Machine-learning estimates, not calculations

A complex of C in place of one O atom and Sn at an Al site in θ-Al2O3 (C2/m) was studied in ML-HSE06 (remark: shallow levels aren't counted), where its position of the -1/-3 level above the VBM equals 6.55 eV.

Within ML-estimated HSE06, sulfur on the oxygen site paired with a chromium interstitial in baddeleyite-type HfO2 (remark: shallow levels aren't counted) is found to have a thermodynamic -1/-2 level above the valence band of 5.41 eV.